Surrogate-model predictions

At the ML-HSE06 level, a pair made of a F atom occupying an O lattice site and an Y atom occupying a Si lattice site in alpha-quartz silicon(IV) oxide (remark: shallow levels aren't counted) shows a (1+/0) donor level below the conduction band of 6.78 eV.